# Neural-network predictions for materials that may not exist

## Ba9Sc3U3W2S23 in P1
ML-r2SCAN+rVV10 results
bulk modulus: 58 GPa

## RaSrTe2H2O10 in R-3m
ML-r2SCAN+U and HSE06 results
static dielectric constant: 11.0

## TiW7 in Im-3m, W diffusion via vacancies, path: the easiest
ML-r2SCAN on a learned potential's paths results
migration barrier: 2.35 eV

## Cu2Rh2H in Cmce
ML-r2SCAN results
shear modulus: 73 GPa

## Zr9Ag8Te4S18 in C2/m
ML-r2SCAN+rVV10 results
bulk modulus: 44.5 GPa

## Rh-doped Pt at 600 K
ML-r2SCAN results
free energy of segregation to grain boundaries: 0.07 eV

## Mg2CdTe3 in Cc, Al on Mg's site, in the growth that favours it most
ML-r2SCAN+rVV10 with HSE06 band edges results
remark: further charges may be stable
formation energy with Fermi level in mid gap: 0.04 eV

## orthorhombic BaPdS2(110) with an orthorhombic germanium monosulfide (100) overlayer
ML-r2SCAN+rVV10 with HSE06 band edges results
valence offset (film less substrate): -0.27 eV